Learned estimates of DFT results for materials that may not exist

tetragonal Sc4MoN4 (P4/nmm, #129) was studied in ML-r2SCAN, where its estimated Eg (with SOC) equals 0.01 eV.
Within ML-r²SCAN+rVV10, rhombohedral Au2In3 (R-3m, #166) is found to have a reflectivity at 650 nm of 74.3 %.
Within ML-r²SCAN+rVV10, cubic NaHg4SbSe3 (P-43m, #215) is found to have an atomization energy per atom of 1.94 eV per atom.
monoclinic C14H12Br2HgN2O4 (C2/c, #15) was studied in ML-r²SCAN+rVV10, where its mh* along c equals 2.96 m₀.
Within ML-r²SCAN shifted to the HSE06 gap, monoclinic Zn2ScTaN4 (P2/m, #10) is found to have an ideal solar cell efficiency η (thickness L = 0.5 μm, direct absorption) of 14.1 %.
Within ML-r²SCAN+U, Mn3Ti5S16 (Cm) is found to have an energy offset of the next same-spin conduction band of 0.04 eV.
Within ML-r2SCAN, tetragonal Y2HfCu (P4/mmm, #123) is found to have an ε2 at 0.75 eV excluding the intraband (Drude) term of 48.4.
orthorhombic BaCu21GeAs7 (Imm2, #44) was studied in ML-r2SCAN, where its F_vib(1000 K) equals -430 meV per atom.
WF3 (P6122) was studied in ML-r2SCAN, where its elastic tensor component C11 equals 54 GPa.
Sb2O2S (R-3m) (at 300 K) was studied in ML-r²SCAN+rVV10, where its heat-capacity-weighted anharmonic phonon linewidth as a percentage of frequency equals 5.97.
Within ML-r²SCAN+rVV10, monoclinic PtAlSe3 (C2/m, #12) is found to have a F_vib(200 K) of 10.4 meV per atom.
tetragonal Sc4Ru3Te (P4/mmm, #123) was studied in ML-r2SCAN, where its speed of sound (longitudinal) equals 5.25 km/s.
orthorhombic perovskite bismuth indate (Pna2_1, #33) (300 K) was studied in ML-r2SCAN, where its isochoric heat capacity Cv equals 2.45 MJ/(m³ K).
cubic perovskite magnesium titanate was studied in ML-r2SCAN, where its elastic tensor component C44 equals 86.8 GPa.
cubic Pd6Ni2Si (Fm-3m, #225) was studied in ML-r2SCAN, where its ε2 at 1.25 eV excluding the intraband (Drude) term equals 35.7.
orthorhombic SrAu2Ge (Cmcm, #63) was studied in ML-r2SCAN, where its −ε1/ε2 at 633 nm equals 0.05.